Formula & Symmetry & Theory & max. thickness-mode k² [%] \\
\hline
Ga$_{2}$S$_{3}$ & Imm2 & ML-r2SCAN+rVV10 and r2SCAN & 1.15 \\